These calculated values have been blurred a little, so none is exact

compound; symmetry; case; functional; remark; result
BN; P63/mmc; interstitial Sn with charge +2, hexagonal; approximate r2SCAN; -; migration enthalpy (within the (0 0 1) plane) 0.16 eV
HfO2; Pca21; Sn_i^+4, polar orthorhombic; approximate HSE06; r2SCAN's barrier changed by +0.41 eV from the smaller supercell to the larger, so it may not be converged in the cell's size; migration enthalpy (along [0 0 1]) 2.82 eV
TiSi2; Fddd; Au on the Ti site paired with a Ti vacancy, C54; approximate r2SCAN; -; rate-limiting migration barrier (along [0 1 1]) 4.54 eV
La2O3; P-3m1; Ni in interstitial configuration carrying total charge 0, hexagonal; approximate HSE06; -; activation energy for migration (within the (0 0 1) plane) 1.12 eV
SnO; P4/nmm; N migration by the vacancy mechanism, tetragonal, on O's site, paired with a vacancy of O, charge -1; approximate r2SCAN; In r2SCAN, at the highest saddle, a mostly filled level lies 0.15 eV above the host's conduction edge, so with that method's gap the defect may not hold this charge there; migration barrier (within the (0 0 1) plane) 1.8 eV
ZrO2; P21/c; platinum migration by the interstitial mechanism, monoclinic, charge 0; approximate HSE06; The lowest form's or the saddle's largest moves, in the smaller cell and then in HSE06, add up to over 0.8 Å, so HSE06's value is less sure; long-range migration barrier (within the (1 0 0) plane) 2.21 eV
CaF2; -; vacancy-mediated Li_Ca (V_Ca partner) [-3], fluorite-type; approximate r2SCAN; The guest and the vacancy have formal charges of one sign, so they may repel, and be kept together only by the definition; migration barrier (in all three dimensions) 2.3 eV
tetragonal SrTiO3; -; Be on interstitial sites, q = +2; approximate r2SCAN; -; migration barrier (in all three dimensions) 1.66 eV
Ga2O3; -; Be_Ga–V_Ga pair carrying total charge -4, β-phase; approximate HSE06; The guest and the vacancy have formal charges of one sign, so they may repel, and be kept together only by the definition; migration barrier (along [0 0 1]) 1.99 eV
bixbyite Sc2O3; -; +1 state of mobile interstitial Fe, unpaired electrons: 3; approximate r2SCAN; -; migration barrier (in all three dimensions) 1.63 eV
AlN; -; substitutional Ga on the Al sublattice diffusing with a Al vacancy in charge state -3, wurtzite; approximate HSE06; -; kinetic barrier to long-range diffusion (within the (0 0 1) plane) 2.1 eV
Y2O3; Ia-3; Si hopping via vacancies, bixbyite, on Y's site, paired with a vacancy of Y, charge -2; approximate r2SCAN; -; kinetic barrier to long-range diffusion (in all three dimensions) 2.72 eV
Si; -; interstitial Co atoms in charge state 0, diamond-cubic, unpaired electrons: 1; approximate HSE06; -; migration enthalpy (in all three dimensions) 0.33 eV
In2O3; Ia-3; migration of interstitial potassium, bixbyite, charge +1; approximate r2SCAN; -; diffusion barrier (in all three dimensions) 2.26 eV
ZrSiO4; I41/amd; N substituting O and migrating via a O vacancy, q = -1, zircon-type; approximate HSE06; At the highest saddle the closed shell isn't the lowest electronic state; migration barrier (in all three dimensions) 4.33 eV
SiC; -; diffusing H interstitials in the +1 charge state, 3C; approximate r2SCAN; -; hopping barrier for long-range diffusion (in all three dimensions) 0.83 eV